These calculated values have been blurred a little, so none is exact.

The value we adopt for the approximate HSE06 migration barrier in all three dimensions of Zn diffusing interstitially in MgO (Fm-3m, rock-salt, net charge 0) is about 0.82 eV.
The predicted migration barrier in all three dimensions for Na diffusing interstitially in ZnS (F-43m, zinc-blende, singly positive), using approximate r2SCAN, is 1.03 eV.
With the approximate HSE06 functional, the pairing energy for neutral defects (positive = bound) for the (C_Si + V_Si) complex in β-SiC (remark: C_Si–v_Si can rearrange into a lower defect; v_Si can rearrange into a lower defect) works out to about 0.52 eV.
What does approximate HSE06 give for the migration barrier in all three dimensions of O diffusing interstitially in C (Fd-3m, diamond-cubic, net charge 0)? about 2.98 eV.
For V_Ta-mediated Co_Ta diffusion in Ta (Im-3m, bcc), the vacancy formation energy (VFE) expected from approximate r2SCAN is about 3.0 eV.
Turning to S on C's site next to interstitial O in 4H-SiC (P63mc), the approximate HSE06 pairing energy for neutral defects (positive = bound) amounts to about 2.67 eV.
The pairing energy for (Mg_B-Si_B)^• from Mg_B^× + Si_B^• (positive = bound) for the (Mg_B + Si_B) complex in BN (F-43m), according to approximate HSE06, is 0.18 eV.
Entry for the (N_O + V_O) complex in alpha-Al2O3 (R-3c): approximate PBE0 (1+/0) charge transition level above the VBM = about 4.44 eV.
Using approximate r2SCAN, we find that the transfer energy from bulk Si to bulk Si0.75Ge0.25 for Zn substituting for Ge or Si at the Si0.75Ge0.25/Si(001) heterointerface (2D concentration of 1.69×10¹⁴ atoms per cm²) (remark: the alloy is an ordered stand-in) is about -0.4 eV.
With the approximate r²SCAN+rVV10 with HSE06 band edges functional, the valence band discontinuity ΔEv (positive if higher in SrBi2Ta2O9) for a Cmc21 SrBi2Ta2O9(100)/P42/nmc ZrO2(001) junction works out to 0.5 eV.
If approximate HSE06+SOC is used for an In0.1875Al0.0625Ga0.75Sb/AlSb heterostructure, (001) orientation, at the in-plane lattice constant of GaSb, the resulting conduction band discontinuity ΔEc (positive if higher in AlSb) is about 0.59 eV.
We report the approximate HSE06 pairing energy for neutral defects (positive = bound) for the (As_Si + Hf_Si) complex in α-quartz SiO2 as about 0.3 eV.
We report the approximate r2SCAN site-energy difference ΔE (In0.25Ga0.75N interior − GaN interior) for S in place of N at the interface of In0.25Ga0.75N on GaN(0001) (2.85×10¹⁴ per cm²) as about -0.3 eV.
The short answer is that the approximate dielectric-dependent hybrid+SOC conduction band discontinuity ΔEc (positive if higher in K0.5Ag0.5TaO3) for a KNbO3/Ag0.5K0.5TaO3 heterostructure, (001) orientation, at the in-plane lattice constant of K0.5Ag0.5TaO3 (remark: this method failed a lab check: barrier for electrons) is 0.81 eV.
Modelling a Σ11(113) grain boundary in Ir with H in hole 1 and H in hole 2 and F for its roomy atom and B for its tight atom, in a 2-fold cell with approximate LDA (Quantum ESPRESSO, on a learned potential's structure), one finds that the E_seg per defect is -0.7 eV.
Method: approximate HSE06; property: (1−/2−) charge transition level above the VBM; structure: the (C_O + W_Hf) complex in monoclinic HfO2 (P21/c) (remark: C_O–W_Hf can rearrange into a lower defect); value: 5.16 eV.
